Note: every value here is a machine-learned estimate of the named method's result; none was calculated or measured. Some random noise has been added.

Next is the Fe(110)-on-rock salt-type NaCl(110) interface carrying a sheet density of 7.6e14 N atoms per cm² (remark: not checked against measurements), where ML-predicted r2SCAN puts the work of adhesion (energy per area to part the interface into relaxed surfaces, leaving the impurity where the energy is lower) at 0.2 J/m².
Using ML-predicted r2SCAN, we find that the impurity-modified work of separation for the Al3Sc(111)/VSi-ended V3Si(001) (A15 structure) stack with Cl at 1/2 monolayer coverage between the layers (remark: not checked against measurements) is 0.40 J/m2.
For the relaxed film-substrate work of separation for the NiAl(110)-on-HfO2(111) (baddeleyite structure) interface carrying S impurities at 6.8e14 cm⁻² (remark: this method failed a lab check: a work of adhesion's change between two substrates), the ML-predicted r2SCAN+rVV10 value is 0.8 J/m2.
System: an overlayer of Pt(111) on andalusite-type Al2SiO5(101) with 4.0 atoms of Ti per square nanometre at the buried interface (remark: not checked against measurements); functional: ML-predicted r2SCAN; work of adhesion (energy per area to part the interface into relaxed surfaces, leaving the impurity where the energy is lower): about 1.2 J/m².
The ML-predicted r2SCAN value of the relaxed work of separation (impurity left on the energetically preferred surface) for W(110)/tungsten carbide-type TaN(10-10) with H at 2.4 atoms per nm² between film and substrate (remark: not checked against measurements) is 2.1 J/m2.
Here the overall cluster binding energy (all species neutral, positive when more stable than the fully separated parts) for a vacancy decorated with one P and three In on adjacent substitutional sites in Si (Fd-3m) is given by ML-predicted HSE06 as 6.52 eV.
Modelling an extra O atom between lattice sites at the plane of contact between V3Ge (relaxed from COD 1538974) and Si(110) (remark: an idealized interface) with ML-predicted r2SCAN, one finds that the minimum segregation energy (interface minus semiconductor interior, at the most favourable site) is -0.11 eV.
